strontium lutetium oxide (space group F-43m, no. 216) / ML-r2SCAN / average lattice thermal conductivity κ_L at room temperature without isotope scattering (Boltzmann transport equation, r2SCAN) 10.9 W m-1 K-1
ZnSe(110) [F-43m]/ZrMo2O8(001) [C2/c] heterointerface / ML-r2SCAN+rVV10 with HSE06 band edges / valence band offset ΔE_v (positive if lower in ZrMo2O8) 3.07 eV
CaHfO3/NaTaO3 on Sr0.5Ca0.5TiO3(001) / an ML model of a dielectric-dependent hybrid + SOC (remark: this method failed a lab check) / conduction band offset ΔE_c (positive if lower in CaHfO3) -2.30 eV
orthorhombic silver aluminum oxide, nitrogen-on-oxygen substitution / ML-r2SCAN with HSE06 band edges (remark: further charges may be stable) / acceptor level (0/−) above E_v 2.05 eV
amorphous Ge32Sb12Se25Te31 / ML-r2SCAN+rVV10 (remark: a learned potential made the glass) / density 5.26 g/cm^3
CoBBrCl4 (space group P3c1, no. 158) / ML-HSE06 / predicted band gap E_g 3.92 eV
LiMnSnO4 (space group Imma, no. 74) / ML-r2SCAN / bulk modulus B_0 115 GPa
Ba2ZnTeO6 (space group C2/c, no. 15), temperature: 300 / ML-r2SCAN / average lattice thermal conductivity κ_L at room temperature without isotope scattering (Boltzmann transport equation, r2SCAN) 2.07 W m-1 K-1